ML estimates for materials that may not exist (not calculations).

Q: What does ML-r2SCAN+rVV10 with HSE06 band edges give for rock-salt LiF(100) with a tetragonal SnO2(100) overlayer, lattice match 2?
A: The valence band step from LiF to SnO2 is 1.82 eV.

Q: What does ML-r2SCAN+rVV10 with HSE06 band edges give for I-42d ZnSiAs2(110) on I41/amd YVO4(100)?
A: The valence band step from YVO4 to ZnSiAs2 is 3.82 eV.

Q: What does ML-r2SCAN+rVV10 with HSE06 band edges give for tetragonal HfO2(100) with a rhombohedral CrGeTe3(0001) overlayer?
A: The valence band step from HfO2 to CrGeTe3 is 1.57 eV.

Task: estimate the ML-r2SCAN+rVV10 with HSE06 band edges result for Cmc21 Ca3Ti2O7(100) on I23 Bi12GeO20(100).
Answer: valence band step from Bi12GeO20 to Ca3Ti2O7 -0.19 eV

Q: What does ML-r2SCAN+rVV10 with HSE06 band edges give for rhombohedral LaCuO2(01-12) with an orthorhombic Mg2SiO4(101) overlayer?
A: The valence band step from LaCuO2 to Mg2SiO4 is -1.58 eV.

Task: estimate the ML-r2SCAN+rVV10 with HSE06 band edges result for Fm-3m NaBr(110) on Pnma GdGaO3(100) (remark: 4f levels left out).
Answer: valence band step from GdGaO3 to NaBr 0.40 eV

Q: What does ML-r2SCAN+rVV10 with HSE06 band edges give for C2/m ZnV2O6(001) on Fd-3m Si(100), fit 3?
A: The valence band step from Si to ZnV2O6 is -2.54 eV.

Q: What does ML-r2SCAN+rVV10 with HSE06 band edges give for hexagonal ZnO(10-10) with an orthorhombic FeP2(010) overlayer?
A: The valence band step from ZnO to FeP2 is 1.39 eV.